Neural-network predictions for possibly hypothetical materials:

We ran ML-PBE0 on AgZnGeOF5 in Imma and found that its electronic dielectric constant is 2.40.

We ran ML-r2SCAN+rVV10 with HSE06 band edges on a vacancy on the copper sublattice (V_Cu) in Cu2MgSiTe2Se2 in C2, No. 5 (remark: further charges may be stable) and found that its transition level ε(0/-1) measured from the VBM is 0.06 eV.

We ran ML-r2SCAN+rVV10 on a palladium(001) coating on VSi-ended trivanadium silicide (001) (remark: this method failed a lab check) and found that its interfacial work of separation is 5.01 J/m^2.

We ran ML-r2SCAN+rVV10 with HSE06 band edges on R-3m KPrTe2(10-14) on Cmc21 BaMgF4(010) (remark: 4f levels left out) and found that its barrier height for holes going from KPrTe2 to BaMgF4 is 6.01 eV.

We ran an ML model of a dielectric-dependent hybrid + SOC on the KTa0.25Sb0.75O3/lead metastannate heterojunction grown on SrTiO3(001) (remark: this method failed a lab check) and found that its barrier height for electrons going from KTa0.25Sb0.75O3 to PbSnO3 is 0.89 eV.

When Ti2AlC(0001) on yttrium scandate (001) is calculated with ML-r2SCAN+rVV10 (remark: this method failed a lab check), the interfacial work of separation is 2.73 J/m^2.

When WCuSe in P4/nmm, No. 129 is calculated with ML-rev-vdW-DF2, the E_f is -0.06 eV/atom.

When lithium incorporated on the cadmium sublattice (Li_Cd) in Cu2CdSiTe2S2 in Fmm2, No. 42 (defect formation energy minimized over growth conditions) is calculated with ML-r2SCAN with HSE06 band edges (remark: further charges may be stable), the formation energy (EF = Eg/2) is -0.16 eV.

When lithium in copper at 750 K is calculated with ML-r2SCAN meta-GGA, the ΔG_seg at grain boundaries is -0.23 eV.

When ordered Sr0.6Ca0.4O in P-3m1, No. 164 is calculated with ML-r2SCAN meta-GGA, the ε∞ (r2SCAN) is 3.51.

We ran ML-r2SCAN+U+rVV10 on CaMn2F6 in Ccce, No. 68 and found that its estimated energy band gap is 4.20 eV.

When the (105) facet of Dy2PbO in I41/amd, No. 141 is calculated with ML-r2SCAN meta-GGA, the E_vac − EF is 3.43 eV.

We ran ML-r2SCAN meta-GGA on Zn3NiO4 in P-1, No. 2 and found that its me* is 0.252 m0.

When the (100) surface of Ta2Ti2NiC2 in C2/c is calculated with ML-r2SCAN meta-GGA, the surface energy γ is 2.50 J/m^2.

We ran ML-r2SCAN meta-GGA on Ti5O2 in C2/c, No. 15 and found that its bulk modulus B0 is 177 GPa.

When C2H6Se2 in Fdd2, No. 43 is calculated with ML-HSE06 hybrid DFT, the estimated energy band gap is 3.41 eV.

When a thallium(0001) coating on strontium stannate (001) is calculated with ML-r2SCAN+rVV10 with HSE06 band edges, the electron barrier height is 0.29 eV.

We ran ML-r2SCAN meta-GGA on CaLaZn3 in Cmcm, No. 63 and found that its unscreened plasma frequency is 3.33 eV.

We ran ML-r2SCAN meta-GGA on a dilute solid solution of germanium in Ag and found that its enthalpy of solution from the pure element is 0.46 eV.

We ran ML-r2SCAN with HSE06 band edges on fluorine incorporated on the oxygen sublattice (F_O) in GeSi2O6 in C2/c, No. 15 (remark: further charges may be stable) and found that its transition level ε(0/-1) measured from the VBM is 4.40 eV.

When K2Rb6Sb9P3 in P-1, No. 2 is calculated with ML-r2SCAN+rVV10, the E_f is -0.47 eV/atom.

When a dilute solid solution of nickel in Bi in R-3m, No. 166 is calculated with ML-r2SCAN+rVV10, the enthalpy of solution from the pure element is 1.80 eV.

We ran ML-r2SCAN with HSE06 band edges on PtIn2 on c-BN(001) (remark: this method failed a lab check) and found that its electron barrier height is 3.27 eV.

When amorphous Co–Zr–Pd alloy (61 at.% Co, 20 at.% Zr and 19 at.% Pd) is calculated with ML-r2SCAN meta-GGA (remark: a learned potential made the glass), the mass per unit volume is 8.86 g/cm3.